# Properties predicted by machine learning for possibly hypothetical materials (not first-principles results)

1. Mg3P2O8(011)/TaO2(110) stack: ML-r2SCAN+rVV10 (remark: this method failed a lab check) work of separation W_sep 0.97 J m-2
2. KHgF3(110)/BaS(100) stack: ML-r2SCAN+rVV10 (remark: this method failed a lab check) work of separation W_sep 1.02 J m-2